{"formula": "Tl2NaPO4", "sg": "P21/m", "xc": "ML-r2SCAN meta-GGA", "constant-volume specific heat capacity at 298 K [J/(g K)]": 0.292}
{"formula": "trigonal SrRhAsO6", "sg": "No. 149", "xc": "ML-r2SCAN meta-GGA", "constant-volume specific heat capacity at 298 K [J/(g K)]": 0.452}
{"formula": "trigonal MgCd2Sb2", "sg": "No. 164", "xc": "ML-r2SCAN meta-GGA", "constant-volume specific heat capacity at 298 K [J/(g K)]": 0.248}
{"formula": "monoclinic Ba2SrRhO6", "sg": "No. 12", "xc": "ML-r2SCAN meta-GGA", "constant-volume specific heat capacity at 298 K [J/(g K)]": 0.368}
{"formula": "rhombohedral LiOsF6", "sg": "No. 148", "xc": "ML-r2SCAN meta-GGA", "constant-volume specific heat capacity at 298 K [J/(g K)]": 0.518}
{"formula": "cubic V6Ru4Au3O", "sg": "No. 221", "xc": "ML-r2SCAN meta-GGA", "constant-volume specific heat capacity at 298 K [J/(g K)]": 0.243}
{"formula": "tetragonal Be4As2Te", "sg": "No. 119", "xc": "ML-r2SCAN meta-GGA", "constant-volume specific heat capacity at 298 K [J/(g K)]": 0.447}
{"formula": "Li2Mg2BPd6C7", "sg": "Pm", "xc": "ML-r2SCAN meta-GGA", "constant-volume specific heat capacity at 298 K [J/(g K)]": 0.426}
{"formula": "monoclinic Cs2SnH4F10", "sg": "No. 14", "xc": "ML-r2SCAN meta-GGA", "constant-volume specific heat capacity at 298 K [J/(g K)]": 0.509}
{"formula": "cubic Co2TiGa", "sg": "No. 225", "xc": "ML-r2SCAN meta-GGA", "constant-volume specific heat capacity at 298 K [J/(g K)]": 0.388}
{"formula": "triclinic ZnIn2Te3Se", "sg": "No. 1", "xc": "ML-r2SCAN+rVV10", "constant-volume specific heat capacity at 298 K [J/(g K)]": 0.222}
{"formula": "tetragonal Ca3U4V3Ge2O3", "sg": "No. 99", "xc": "ML-r2SCAN meta-GGA", "constant-volume specific heat capacity at 298 K [J/(g K)]": 0.252}
{"formula": "monoclinic Sr3Ge4P6", "sg": "No. 11", "xc": "ML-r2SCAN meta-GGA", "constant-volume specific heat capacity at 298 K [J/(g K)]": 0.400}
{"formula": "tetragonal AcPS4", "sg": "No. 142", "xc": "ML-r2SCAN+rVV10", "constant-volume specific heat capacity at 298 K [J/(g K)]": 0.340}
{"formula": "tetragonal ScRh4Al3", "sg": "No. 123", "xc": "ML-r2SCAN meta-GGA", "constant-volume specific heat capacity at 298 K [J/(g K)]": 0.333}
{"formula": "tetragonal Rh3Au", "sg": "No. 139", "xc": "ML-r2SCAN meta-GGA", "constant-volume specific heat capacity at 298 K [J/(g K)]": 0.187}